Surrogate-model predictions

Calculations on LuMg (111)/Al (111) with ML-r2SCAN+rVV10 yield a work of separation of 2.22 J/m².